# Properties predicted by machine learning (not first-principles results)

We ran ML-r2SCAN with HSE06's shift on amorphous Hf$_{0.6}$La$_{0.25}$Si$_{0.11}$Ba$_{0.04}$O$_{1.623}$N$_{0.141}$ (remark: a learned potential made the glass; this method failed a lab check) and found that its predicted Tauc gap energy E$_T$ is 4.6 eV.
We ran ML-r2SCAN with HSE06's shift on amorphous Si$_{58}$Ge$_{14}$Te$_{28}$ (remark: a learned potential made the glass; this method failed a lab check) and found that its predicted Tauc gap energy E$_T$ is 0.9 eV.
We ran ML-r2SCAN with HSE06's shift on amorphous P$_{19}$Si$_{28}$Se$_{53}$ (remark: a learned potential made the glass; this method failed a lab check) and found that its predicted Tauc gap energy E$_T$ is 2.1 eV.
We ran ML-r2SCAN with HSE06's shift on amorphous 63.4ZnO-24.2La$_2$O$_3$-12.4SiO$_2$ (mol%) (remark: a learned potential made the glass; this method failed a lab check) and found that its predicted Tauc gap energy E$_T$ is 4.0 eV.
We ran ML-r2SCAN with HSE06's shift on amorphous S$_{19}$Zr$_{81}$ (remark: a learned potential made the glass; this method failed a lab check) and found that its predicted Tauc gap energy E$_T$ is 2.8 eV.
We ran ML-r2SCAN with HSE06's shift on amorphous 28.4Y$_2$O$_3$-20.9Al$_2$O$_3$-34.3TiO$_2$-16.4SiO$_2$ (mol%) (remark: a learned potential made the glass; this method failed a lab check) and found that its predicted Tauc gap energy E$_T$ is 4.6 eV.
When amorphous Ge45Si24S9Te22 is calculated with ML-r2SCAN with HSE06's shift (remark: a learned potential made the glass; this method failed a lab check), the predicted Tauc gap energy E$_T$ is 0.6 eV.
We ran ML-r2SCAN with HSE06's shift on amorphous Ge50Zr31La19 oxide (remark: a learned potential made the glass; this method failed a lab check) and found that its predicted Tauc gap energy E$_T$ is 5.2 eV.